Machine-learning estimates, not calculations

We ran ML-predicted r2SCAN+rVV10 on P63/mmc Ti3AlC2(0001) on P63/mmc Co(10-10) and found that its work of separation is 4.82 J/m².
When the interface between K(110) and MoB(112) is calculated with ML-predicted r2SCAN+rVV10 (remark: this method has passed no lab check, and failed one on pairs that react), the work of separation is 1.24 J/m².
We ran ML-predicted r2SCAN+rVV10 on orthorhombic Co2Si(101) covered by cubic LuPd(110) and found that its work of separation is 3.69 J/m².
We ran ML-predicted r2SCAN+rVV10 on fcc Pt(111) covered by orthorhombic Cu3Sn(001) and found that its work of separation is 3.28 J/m².